# Estimates from a network trained on simulations for real and hypothetical materials

We ran ML-r2SCAN+rVV10 on a-Si<sub>0.48</sub>Sn<sub>0.26</sub>Zn<sub>0.2</sub>Zr<sub>0.06</sub>O<sub>1.8</sub> (remark: a learned potential made the glass) and found that its formation energy is -2.42 eV atom⁻¹. When a-Si<sub>0.51</sub>B<sub>0.25</sub>K<sub>0.24</sub>O<sub>1.515</sub> is calculated with ML-r2SCAN+rVV10 (remark: a learned potential made the glass), the formation energy is -2.76 eV atom⁻¹. When B<sub>21</sub>Cr<sub>6</sub>W<sub>73</sub> amorphous alloy is calculated with ML-DFT-r2SCAN (remark: a learned potential made the glass), the formation energy is 0.21 eV atom⁻¹. We ran ML-DFT-r2SCAN on amorphous Ti40Hf32Nb17Al11 (remark: a learned potential made the glass) and found that its formation energy is 0.04 eV atom⁻¹. We ran ML-DFT-r2SCAN on a-B<sub>69</sub>P<sub>17</sub>W<sub>14</sub> (remark: a learned potential made the glass) and found that its formation energy is 0.03 eV atom⁻¹. We ran ML-r2SCAN+rVV10 on a-W<sub>0.4</sub>Zn<sub>0.32</sub>Bi<sub>0.28</sub>O<sub>1.94</sub> (remark: a learned potential made the glass) and found that its formation energy is -1.92 eV atom⁻¹. We ran ML-r2SCAN+rVV10 on a-Ge<sub>0.94</sub>Ta<sub>0.06</sub>O<sub>2.03</sub> (remark: a learned potential made the glass) and found that its formation energy is -1.81 eV atom⁻¹. When a-AlSiBO<sub>x</sub>N<sub>y</sub> (Al:Si:B = 74:20:6, O:N = 82:18) is calculated with ML-r2SCAN+rVV10 (remark: a learned potential made the glass), the formation energy is -2.74 eV atom⁻¹. We ran ML-r2SCAN+rVV10 on a-Al<sub>0.4</sub>Hf<sub>0.34</sub>Si<sub>0.26</sub>O<sub>1.8</sub> (remark: a learned potential made the glass) and found that its formation energy is -3.31 eV atom⁻¹. When a-C<sub>0.55</sub>Si<sub>0.33</sub>N<sub>0.12</sub> (mass density 2.460 g cm⁻³) is calculated with ML-r2SCAN+rVV10 (remark: a learned potential made the glass), the formation energy is 0.22 eV atom⁻¹. When a-Al<sub>0.71</sub>Zn<sub>0.29</sub>O<sub>1.355</sub> is calculated with ML-r2SCAN+rVV10 (remark: a learned potential made the glass), the formation energy is -2.81 eV atom⁻¹. When Y<sub>0.9</sub>B<sub>0.1</sub> amorphous alloy is calculated with ML-DFT-r2SCAN (remark: a learned potential made the glass), the formation energy is 0.06 eV atom⁻¹. We ran ML-r2SCAN+rVV10 on a-Ta<sub>0.64</sub>Al<sub>0.19</sub>Mg<sub>0.17</sub>O<sub>2.055</sub> (remark: a learned potential made the glass) and found that its formation energy is -3.06 eV atom⁻¹. We ran ML-DFT-r2SCAN on a-Mo<sub>41</sub>Ni<sub>11</sub>Si<sub>48</sub> (remark: a learned potential made the glass) and found that its formation energy is -0.17 eV atom⁻¹. When a-Zr<sub>0.86</sub>Hf<sub>0.14</sub>O<sub>2</sub> is calculated with ML-r2SCAN+rVV10 (remark: a learned potential made the glass), the formation energy is -3.68 eV atom⁻¹. We ran ML-r2SCAN+rVV10 on a-Nb<sub>0.65</sub>Ta<sub>0.27</sub>La<sub>0.08</sub>O<sub>2.42</sub> (remark: a learned potential made the glass) and found that its formation energy is -2.97 eV atom⁻¹. We ran ML-r2SCAN+rVV10 on a-In<sub>0.4</sub>Sn<sub>0.3</sub>Hf<sub>0.3</sub>O<sub>1.8</sub> (remark: a learned potential made the glass) and found that its formation energy is -2.38 eV atom⁻¹. We ran ML-r2SCAN+rVV10 on a-Te<sub>0.64</sub>Si<sub>0.36</sub>O<sub>2</sub> (remark: a learned potential made the glass) and found that its formation energy is -1.73 eV atom⁻¹. When a-Al<sub>0.84</sub>Ti<sub>0.08</sub>Zr<sub>0.08</sub>O<sub>1.58</sub> is calculated with ML-r2SCAN+rVV10 (remark: a learned potential made the glass), the formation energy is -3.27 eV atom⁻¹. When amorphous Zr66Ta26B8 oxide is calculated with ML-r2SCAN+rVV10 (remark: a learned potential made the glass), the formation energy is -3.40 eV atom⁻¹. When a-Sn<sub>0.77</sub>P<sub>0.13</sub>Zr<sub>0.1</sub>O<sub>2.065</sub> is calculated with ML-r2SCAN+rVV10 (remark: a learned potential made the glass), the formation energy is -1.99 eV atom⁻¹. When B<sub>14</sub>Si<sub>11</sub>Ta<sub>75</sub> amorphous alloy is calculated with ML-DFT-r2SCAN (remark: a learned potential made the glass), the formation energy is -0.15 eV atom⁻¹. When a-Ga<sub>13</sub>Ge<sub>49</sub>Sb<sub>15</sub>Te<sub>23</sub> is calculated with ML-r2SCAN+rVV10 (remark: a learned potential made the glass), the formation energy is 0.05 eV atom⁻¹. When a-Si<sub>0.6</sub>Ca<sub>0.29</sub>Ti<sub>0.11</sub>O<sub>1.71</sub> is calculated with ML-r2SCAN+rVV10 (remark: a learned potential made the glass), the formation energy is -3.14 eV atom⁻¹. We ran ML-r2SCAN+rVV10 on a-Si<sub>0.88</sub>Sr<sub>0.12</sub>O<sub>1.88</sub> (remark: a learned potential made the glass) and found that its formation energy is -3.02 eV atom⁻¹. We ran ML-r2SCAN+rVV10 on a-In<sub>13</sub>La<sub>7</sub>Se<sub>71</sub>Si<sub>9</sub> (remark: a learned potential made the glass) and found that its formation energy is -0.52 eV atom⁻¹. When amorphous C89Al11 oxynitride with 8% N is calculated with ML-r2SCAN+rVV10 (remark: a learned potential made the glass), the formation energy is -2.03 eV atom⁻¹. When a-In<sub>0.68</sub>Sn<sub>0.17</sub>Zn<sub>0.15</sub>O<sub>1.51</sub> is calculated with ML-r2SCAN+rVV10 (remark: a learned potential made the glass), the formation energy is -1.74 eV atom⁻¹. When a-HfZrSiO<sub>x</sub>N<sub>y</sub> (Hf:Zr:Si = 53:43:4, O:N = 50:50) is calculated with ML-r2SCAN+rVV10 (remark: a learned potential made the glass), the formation energy is -2.64 eV atom⁻¹. When a-Si<sub>0.4</sub>Y<sub>0.31</sub>Hf<sub>0.24</sub>Sn<sub>0.05</sub>O<sub>1.845</sub> is calculated with ML-r2SCAN+rVV10 (remark: a learned potential made the glass), the formation energy is -3.36 eV atom⁻¹. When amorphous Ge26Te38Se36 is calculated with ML-r2SCAN+rVV10 (remark: a learned potential made the glass), the formation energy is -0.06 eV atom⁻¹. When a-Si-C (50 at.% C, balance Si, mass density 2.376 g cm⁻³) is calculated with ML-r2SCAN+rVV10 (remark: a learned potential made the glass), the formation energy is 0.28 eV atom⁻¹.